Estimated by a model fitted to DFT

Ta2Se(001) grown on Cu(100)
functional: surrogate r2SCAN+rVV10
ideal work of separation (W_sep): 1.09 J m-2

Nb(111) grown on Ni3Sn4(20-1)
functional: surrogate r2SCAN+rVV10
ideal work of separation (W_sep): 3.56 J m-2

Na(100) grown on monoclinic Ga2O3(100)
functional: surrogate r2SCAN+rVV10
remark: this method failed a lab check: work of separation
ideal work of separation (W_sep): 0.72 J m-2

Ca4P2O(001) grown on YOF(0001)
functional: surrogate r2SCAN+rVV10
ideal work of separation (W_sep): 0.52 J m-2

Ir(001) bonded to C-terminated Ti3AlC(001)
functional: surrogate r2SCAN+rVV10
remark: this method has passed no lab check, and failed one on pairs that react
separation work: 5.27 J m-2

P63/mcm Sc5Si3(10-10) on I-4 Zr3Te(100)
functional: surrogate r2SCAN+rVV10
ideal work of separation (W_sep): 2.48 J m-2

Sc2O2S(0001) grown on 6H SiC(0001)A
functional: surrogate r2SCAN+rVV10
ideal work of separation (W_sep): 3.9 J m-2

WC(11-20) grown on NdRhO3(001)
functional: surrogate r2SCAN+rVV10
remark: this method failed a lab check: work of separation
ideal work of separation (W_sep): 3.36 J m-2